Estimates from a network trained on simulations for known or invented materials (not calculations)

| Compound | Functional | Remark | Result |
|---|---|---|---|
| Y(101̄0)–SnSe₂ monolayer interface | ML-r²SCAN+rVV10 | - | unrelaxed W_sep 7.53 J/m^2 |
| amorphous Sb92Ta8 oxide | ML-HSE06 hybrid DFT | a learned potential made the glass | predicted E_g (with band tails) 3.50 eV |